Learned estimates of DFT results.

According to ML-DFT-r2SCAN, La4Cu3NiF20 (Pmmm) has an ε∞ of 2.5.

According to ML-r2SCAN+U and HSE06, Mg3La2O7 (Cmc21) has an ε∞ of 3.8.